Formula, Space group, Functional, Interband ε2 (1 eV)
orthorhombic intermetallic TiCuZnSn, Pmmm, ML-r²SCAN, 19.9
Ba2Ca4CoPt, F-43m, ML-r²SCAN, 27.7
orthorhombic intermetallic CsBa2Au5, Cmcm, ML-r²SCAN, 17.6
Ca4Mg5Pd2Au4, P-6m2, ML-r²SCAN, 35.2
ScAu2Cu4, I4/mmm, ML-r²SCAN, 39.9
orthorhombic intermetallic ZrNi5Fe6, Immm, ML-r²SCAN, 39.6
orthorhombic Ba3Sc9Zn3PtAu3, Imm2, ML-r²SCAN, 31.7
cubic copper gallium silicide CuGaSi, F-43m, ML-r²SCAN, 13.0
rhombohedral scandium zinc nickel carbide Sc3Zn6NiC, R-3, ML-r²SCAN, 36.1
orthorhombic intermetallic SrCu6Al6, Immm, ML-r²SCAN, 38.0
hexagonal intermetallic Nb6NiGa2, P-62m, ML-r²SCAN, 44.2
Mg6Sc8SnRh3, Amm2, ML-r²SCAN, 38.8
Ba2ZnGa, P21/m, ML-r²SCAN, 22.5
monoclinic Sr3PrHf3Zn4Rh3, C2/m, ML-r²SCAN, 32.6
monoclinic intermetallic Y2Pt2In, C2/c, ML-r²SCAN, 36.5
cubic ScSb4Ag, F-43m, ML-r²SCAN, 53.5
orthorhombic Zr18P3Au5C10, Pmc21, ML-r²SCAN, 33.4
NiCe6S4, Cmcm, ML-r²SCAN, 30.1
Sc2Pt6Al15, Cmcm, ML-r²SCAN, 23.9
hexagonal Ca3CoSi4Ru7Pt4, P-6, ML-r²SCAN, 41.0
tetragonal intermetallic La3AgAu2, P4/mmm, ML-r²SCAN, 22.1
tetragonal intermetallic ScTiZnAl, I-4m2, ML-r²SCAN, 37.9
orthorhombic intermetallic CaAl8Fe2Pt3, Pmm2, ML-r²SCAN, 32.8
orthorhombic terbium cobalt antimonide TbCoSb, Pnma, ML-r²SCAN, 18.3